Machine-learning estimates, not calculations

ML-predicted HSE06 gives a nearest-neighbor pair of a Fe_i interstitial and a Ca_La substitution in hexagonal La2O3 (remark: shallow levels aren't counted) a ε(+2/+1) above the valence band maximum of 1.88 eV.